CuPd(110) on top of HfO2(001) (baddeleyite structure) was studied in ML-r2SCAN+rVV10 (remark: this method failed a lab check), where its work of separation (WoS) equals 1.41 J m-2.
Tl2TiBr5F (space group I4mm) was studied in ML-r2SCAN+rVV10, where its formation energy equals -1.52 eV per atom.
PbAgNaCl6 (space group C2) was studied in ML-r2SCAN+U+rVV10, where its electron effective mass equals 1.97 m₀.
Im-3m Fe(100) grown on Fm-3m PmPo(100) was studied in ML-r2SCAN+rVV10 (remark: this method failed a lab check), where its work of interfacial separation equals 1.57 J m-2.